Every entry in this file is a machine-learned estimate of what the listed functional would return, not a calculated or measured result. Some random noise has been added.

Note that the ML-predicted r2SCAN relaxed separation work (lower of the values for leaving the impurity on the film or on the substrate) for the interface between Sn(100) and zircon-type ZrSiO4(101) containing O at an areal density of 11.9 nm^-2 (remark: not checked against measurements) is 0.98 J/m².
ML-predicted HSE06 puts the total binding energy (neutral cluster relative to all its separate neutral parts, positive if bound) for the dopant-decorated vacancy As2PV in germanium at about 4.48 eV.
What does ML-predicted HSE06 give for the neutral complex binding energy of the first-neighbour pair formed by the Co interstitial and a single Sb atom replacing Ge in germanium? about 0.62 eV.
Next is an overlayer of Ce(111) on Sr-ended SrHfO3(101) (orthorhombic perovskite structure) with 1.1e15 Zr atoms per square centimetre at the buried interface (remark: this method failed a lab check: a work of adhesion's change between two substrates), where ML-predicted r2SCAN+rVV10 puts the relaxed adhesion energy (work per area to split the interface, minimized over which surface keeps the impurity) at about 2.10 J/m2.
ML-predicted HSE06 | Al at a site normally held by Si next to the Nb_i defect in SiGe, ordered as zinc blende (the real alloy is random) | pair dissociation energy (energy needed to split the neutral pair into isolated neutral defects) | 1.6 eV
The predicted segregation energy (energy change on moving the dopant from inside the semiconductor to its most stable interface site) for one Al atom in an interstitial position at the interface that Si(111) forms with Ti3Pt5 (remark: an idealized interface), using ML-predicted r2SCAN, is -3.0 eV.
Within ML-predicted HSE06, the pairwise binding energy for silicon containing an extra Cu atom between lattice sites and the O_Si substitutional defect as nearest neighbours (remark: all defects neutral) comes to about 1.89 eV.
Next is the Hf2Ga/SiGe(001) heterointerface hosting the In-on-Si substitution (remark: an idealized interface), where ML-predicted r2SCAN puts the bulk-to-interface transfer energy (dopant energy at the best interface site minus that in the semiconductor) at -1.2 eV.
The binding energy that ML-predicted HSE06 assigns to the N-on-Ge substitution as a nearest neighbour of the Be-on-Si substitution in SiGe (F-43m) (remark: all defects neutral) is about 1.9 eV.
The impurity-modified work of separation obtained with ML-predicted r2SCAN for the In(101)-on-RhSi(110) (FeSi structure) interface carrying 13.0 O atoms per square nanometre (remark: not checked against measurements) is about 2.1 J/m².
At the ML-predicted HSE06 level, the pair binding energy for the Na_i defect immediately neighbouring P at a site normally held by Ge in germanium (remark: all defects neutral) is about 0.6 eV.
Using ML-predicted HSE06, we find that the association energy (energy released on pairing, with all species neutral) for an extra Ag atom between lattice sites in the first coordination shell of one Ba atom in place of a host Si atom in silicon is about 2.5 eV.
For the S_i defect with a single vanadium interstitial as its nearest neighbour in zinc-blende GaP, the neutral complex binding energy expected from ML-predicted HSE06 is 1.7 eV.
Within ML-predicted HSE06, the binding energy (drop in energy from two distant neutral defects to one neutral pair) for Na at an interstitial site and interstitial S in adjacent positions in the wurtzite AlN lattice comes to 3.53 eV.
Estimated pair binding strength (energy by which the neutral pair lies below its separate neutral constituents) for Si at a site normally held by Ge directly beside the H_i defect in GeO2 (P42/mnm) (ML-predicted HSE06): 1.0 eV.
